crystal, space group, functional, K_0 [GPa]
As1 Cs2 O6 Ta1, No. 2, ML-r2SCAN meta-GGA, 33.7